ML-DFT-r2SCAN gives Rh$_{2}$Pd$_{3}$ (Immm) a negative of the ratio of the real to the imaginary part of the permittivity at 633 nm of 0.99.

ML-DFT-r2SCAN gives HfMgTa$_{2}$O$_{8}$ (P$\bar{1}$) an estimated direct band gap of 4.38 eV.

ML-DFT-r2SCAN predicts that YSi$_{3}$OsAu (Imm2) has a magnetic moment of 0.000 μB/atom.

ML-DFT-r2SCAN gives Zr$_{6}$Ta$_{4}$MnB$_{20}$ (Pnma) a longitudinal wave velocity of 8.24 km/s.

ML-r2SCAN+rVV10 predicts that Fe3Sn4RuSeS11 (I41/a) (at 300 K) has a 4ph percentage of the scattering rate of heat-carrying modes of 8.2.

ML-r2SCAN+rVV10 with HSE06 band edges gives an orthorhombic ZrGe$_{2}$(010)/monoclinic As$_{2}$Se$_{3}$(010) stack, lattice match 2 (remark: this method failed a lab check) a Schottky barrier to the valence band of 0.92 eV.

ML-DFT-r2SCAN predicts that CrRuIrSi (P4mm) has a DOS at the Fermi level of 0.390 per eV per atom.

ML-DFT-r2SCAN predicts that La$_{2}$ZnIr$_{3}$ (Fmmm) has an absorption cross section per unit volume of a small sphere in water from 400 to 700 nm of 12.2 μm²/μm³.

ML-DFT-r2SCAN predicts that Sr2WZn3Ge4 (P-4m2) has an absorption cross section per unit volume of a small sphere in water from 400 to 700 nm of 14.0 μm²/μm³.

ML-r2SCAN+U and HSE06 predicts that Sr2TaRhO6 (P63mc) has an optical anisotropy Δn of 0.040.

ML-DFT-r2SCAN gives La3PdAu3Ge2 (P-62m) a Fermi velocity v$_{F}$ (rms) of 3.82 ×10⁵ m/s.

ML-r2SCAN+rVV10 shifted to the HSE06 gap predicts that Sr$_{2}$BiAlO$_{6}$ (P2$_{1}$/c) has a long-wavelength refractive index of 2.06.